Machine-learning estimates, not calculations

With estimated HSE06, we obtain for the 1NN complex of a single La atom replacing Hf with Na on the Hf sublattice in monoclinic HfO2 a binding energy (attraction positive) for La_Hf(-1) + Na_Hf(0) → La_Hf–Na_Hf(-1) of 0.88 eV.

Calculations on a nearest-neighbor pair of a Be interstitial and a Ta atom occupying an In site in bixbyite In2O3 with ML-HSE06 yield an energy released by the reaction Ta_In(+2) + Be_i(+2) + 2 e⁻ → Ta_In–Be_i(+2) of -0.74 eV.

With ML-HSE06, we obtain for a complex of La substituting for Ga and Li in place of one Ga atom in zinc-blende GaAs a pair binding energy for a Fermi level at the conduction band's bottom of 0.12 eV.

Calculations on S in interstitial configuration in the 0 charge state in LaAlO3 (rhombohedral) with surrogate r2SCAN yield a migration barrier of 1.25 eV.

Calculations on the B_Ti-F_O complex in anatase TiO2 with surrogate HSE06 (remark: shallow levels aren't counted) yield a +1/0 level below the conduction band minimum of 2.84 eV.

Calculations on interstitial Co next to interstitial Co in theta-Al2O3 (C2/m) with estimated HSE06 (remark: shallow levels aren't counted) yield a 0/-1 charge-state transition energy above the VBM of 6.23 eV.

Calculations on Cu migration by the interstitial mechanism in SiO2 (P3221) (α-quartz, charge +2) with surrogate r2SCAN yield a migration barrier of 0.11 eV.

With surrogate HSE06, we obtain for a complex of substitutional manganese on the gallium sublattice and interstitial sodium in β-Ga2O3 (C2/m) a fixed-charge binding energy (q = +1) of 0.12 eV.

Calculations on Au on Si's site next to Pd on Si's site in diamond cubic Si (Fd-3m) with ML-estimated HSE06 (remark: shallow levels aren't counted) yield a transition level below conduction band (0/-1) of 0.54 eV.

With ML-HSE06, we obtain for the C_B-In_B pair in cubic BN a binding energy (positive if they attract) (C_B(-1) + In_B(0) → C_B–In_B(-1)) of 0.93 eV.

Calculations on interstitial C next to interstitial Na in sphalerite ZnTe with ML-predicted HSE06 yield a reaction energy gain for C_i(0) + Na_i(+1) → C_i–Na_i(+1) of 0.4 eV.

Calculations on diffusing Mo interstitials with charge +2 in zinc-blende AlAs with ML-HSE06 yield a hopping barrier for long-range diffusion of 1.46 eV.

With ML-r2SCAN, we obtain for C-site O with an adjacent C vacancy in the +1 charge state in diamond a migration enthalpy of 6.32 eV.

Calculations on Be substituting B and migrating via a B vacancy, q = -2 in BAs (zinc-blende) with ML-r2SCAN yield a migration barrier of 3.27 eV.

With ML-estimated HSE06, we obtain for a V_Ga vacancy paired with a vacant gallium site in wurtzite GaN a binding energy associated with v_Ga(-1) + v_Ga(0) → v_Ga–v_Ga(-1) of 1.04 eV.

Calculations on interstitial bromine diffusion in ZnO (P63mc) (wurtzite, charge +3) with surrogate r2SCAN yield a migration barrier of 0.94 eV.

With ML-predicted HSE06, we obtain for Be on the Mg sublattice and the P_O substitutional defect side by side in rock-salt MgO a binding energy of the complex formed via Be_Mg(0) + P_O(+3) → Be_Mg–P_O(+3) of 2.79 eV.

Calculations on Mg replacing a Cu atom next to a Ni_i interstitial in cuprite Cu2O with surrogate HSE06 yield a Fermi-level-dependent binding energy at the conduction band's bottom of 0.36 eV.

With surrogate HSE06, we obtain for Ba on Sr's site next to interstitial Cl in tetragonal SrTiO3 a binding energy (Fermi level at mid-gap) of -0.01 eV.

Calculations on Ga substituting for In as a nearest neighbour of Ga on the In sublattice in ZB InP with surrogate HSE06 yield a binding energy (positive if they attract) (Fermi level at mid-gap) of -0.06 eV.

Calculations on the nearest-neighbour pair of the Br_N substitutional defect and one Zr atom in place of a host Si atom in β-Si3N4 with ML-predicted HSE06 yield a binding energy (attraction positive) for Br_N(0) + Zr_Si(0) → Br_N–Zr_Si(0) of 1.06 eV.

Calculations on substitutional aluminum on the zirconium sublattice paired with a tantalum atom occupying a zirconium site in Hf0.5Zr0.5O2 in hafnia's polar orthorhombic form, with Hf and Zr in alternate (001) planes with ML-estimated HSE06 (remark: shallow levels aren't counted) yield an energy of the -2/-4 transition above the valence band top of 5.31 eV.

With ML-estimated r2SCAN, we obtain for interstitial Cr in the +1 charge state in SnO (tetragonal) a kinetic barrier to long-range diffusion of 0.74 eV.

With ML-HSE06, we obtain for Bi substituting for Ge in the first coordination shell of Be at a site normally held by Ge in diamond-cubic Ge (Fd-3m) a binding energy (positive if they attract) (Be_Ge(-2) + Bi_Ge(+1) → Be_Ge–Bi_Ge(-1)) of 0.83 eV.